ML-DFT-r2SCAN predicts that NaCoS2 (R-3m) has a hole–LO-phonon Fröhlich coupling α_h of 0.68.